Estimates, from a fitted model

Ba5In2Sb6 (RT): ML-estimated lattice thermal conductivity = 0.43 W/(m K)